A fitted model's guesses

Ba2Ga2CuTe2O12 [R-3, #148] was studied in ML-r2SCAN+U, where its vibrational Helmholtz free energy at 1000 K equals -225 meV per atom.